Estimates, from a fitted model

# ML-estimated thermal conductivity [W/(m K)]; ML-estimated bulk modulus [gigapascals]
BaBi2O4: 1.63 26.2
Zr0.93Y0.07O1.926: 3.90 185
Ag3TaS3.7Se0.3: 0.64 25.7
MgH4SO6: 1.86 39.7
Sc0.07Ga0.93N [P63mc]: 24.9 188
GaGeTe3: 1.04 35.1
Y0.2Al0.8N: 5.2 168
SrSbPbSe3F: 0.59 34.8